At the ML-r2SCAN level, Sb in the Ru matrix (T = 750 K) shows a Gibbs free energy of grain boundary segregation of -0.76 eV.
At the ML-r2SCAN level, H in the Au matrix (T = 550 K) shows a Gibbs free energy of grain boundary segregation of -0.14 eV.
At the ML-r2SCAN level, Ru in Al at 400 K shows a Gibbs free energy of grain boundary segregation of -0.49 eV.
At the ML-r2SCAN level, Os in the Au matrix (T = 700 K) shows a Gibbs free energy of grain boundary segregation of -0.10 eV.
At the ML-r2SCAN level, O in Ni at 500 K shows a Gibbs free energy of grain boundary segregation of -1.32 eV.
At the ML-r2SCAN level, Mg in the Pt matrix (T = 900 K) shows a Gibbs free energy of grain boundary segregation of 0.06 eV.
At the ML-r2SCAN level, rhodium in hexagonal close-packed cobalt at 500 K shows a Gibbs free energy of grain boundary segregation of -0.19 eV.
At the ML-r2SCAN level, Zr in Ta at 650 K shows a Gibbs free energy of grain boundary segregation of -0.53 eV.
At the ML-r2SCAN level, Sn in the Co matrix (T = 450 K) shows a Gibbs free energy of grain boundary segregation of -0.65 eV.
At the ML-r2SCAN level, Rh in the Cu matrix (T = 500 K) shows a Gibbs free energy of grain boundary segregation of -0.13 eV.
According to ML-r2SCAN, Sc in the Pt matrix (T = 500 K) has a Gibbs free energy of grain boundary segregation of -0.18 eV.
According to ML-r2SCAN, P in the Cu matrix (T = 550 K) has a Gibbs free energy of grain boundary segregation of -0.87 eV.
At the ML-r2SCAN level, Zn in the Au matrix (T = 650 K) shows a Gibbs free energy of grain boundary segregation of -0.19 eV.
According to ML-r2SCAN, Rh in the Ru matrix (T = 600 K) has a Gibbs free energy of grain boundary segregation of -0.19 eV.
According to ML-r2SCAN, Sb in the Cu matrix (T = 800 K) has a Gibbs free energy of grain boundary segregation of -0.71 eV.
According to ML-r2SCAN, O in the Al matrix (T = 500 K) has a Gibbs free energy of grain boundary segregation of -0.34 eV.
According to ML-r2SCAN, Al in the Pt matrix (T = 600 K) has a Gibbs free energy of grain boundary segregation of -0.01 eV.
At the ML-r2SCAN level, K in the Au matrix (T = 750 K) shows a Gibbs free energy of grain boundary segregation of -0.93 eV.
At the ML-r2SCAN level, As in the W matrix (T = 550 K) shows a Gibbs free energy of grain boundary segregation of -1.88 eV.
According to ML-r2SCAN, Zr in the Ti matrix (T = 450 K) has a Gibbs free energy of grain boundary segregation of -0.17 eV.
At the ML-r2SCAN level, N in the Pt matrix (T = 550 K) shows a Gibbs free energy of grain boundary segregation of -0.39 eV.
According to ML-r2SCAN, Be in Pt at 550 K has a Gibbs free energy of grain boundary segregation of -0.40 eV.
According to ML-r2SCAN, Tl in Mo at 800 K has a Gibbs free energy of grain boundary segregation of -1.33 eV.
According to ML-r2SCAN, V in the Ni matrix (T = 700 K) has a Gibbs free energy of grain boundary segregation of -0.19 eV.